Machine-learning estimates:

ML-DFT (r2SCAN) gives Pd₅YLaAs₂ (P4/mmm) a minimum unscreened plasma energy over polarizations of 2.90 eV. ML-DFT (r2SCAN) predicts that Al₉Cu₄Sc₁₁ (Cmmm) has a minimum unscreened plasma energy over polarizations of 1.69 eV.